Predictions of a model fitted to DFT for materials that may not exist (not calculations)

## Ca5Au3 on Si(110)
ML-r2SCAN with HSE06 band edges results
remark: this method failed a lab check
electron Schottky barrier: 0.54 eV

## Ni3Sn4 on AlGaN2(0001)
ML-r2SCAN with HSE06 band edges results
remark: this method failed a lab check
electron Schottky barrier: 1.71 eV

## PtSn4 on AlN(000-1)
ML-r2SCAN with HSE06 band edges results
remark: this method failed a lab check
electron Schottky barrier: 2.94 eV

## TaB2 on Si(110)
ML-r2SCAN with HSE06 band edges results
remark: this method failed a lab check
electron Schottky barrier: 0.45 eV

## NbRh on ZnS(001)
ML-r2SCAN with HSE06 band edges results
remark: this method failed a lab check
electron Schottky barrier: 1.10 eV

## PtBi2 on AlGaN2(0001)
ML-r2SCAN with HSE06 band edges results
remark: this method failed a lab check
electron Schottky barrier: 1.48 eV

## Ta3Sn on GaN(10-10)
ML-r2SCAN with HSE06 band edges results
remark: this method failed a lab check
electron Schottky barrier: 0.82 eV

## NbIr3 on InP(110)
ML-r2SCAN with HSE06 band edges results
remark: this method failed a lab check
electron Schottky barrier: 0.33 eV

## HfAl3 on InAlAs2(001)
ML-r2SCAN with HSE06 band edges results
remark: this method failed a lab check
electron Schottky barrier: 0.40 eV

## MgB2 on Ge(111)
ML-r2SCAN with HSE06 band edges results
remark: this method failed a lab check
electron Schottky barrier: 0.53 eV

## ErPt2 on β-Ga2O3(-201)
ML-r2SCAN with HSE06 band edges results
remark: this method failed a lab check; 4f levels left out
electron Schottky barrier: -0.10 eV

## Zr3In on H-terminated diamond(001)
ML-r2SCAN with HSE06 band edges results
remark: this method failed a lab check
electron Schottky barrier: 4.68 eV